Within ML-r2SCAN+U+rVV10, Zn3Cu3Pt2Cl16 (space group I-4) is found to have a predicted band gap of 0.3 eV.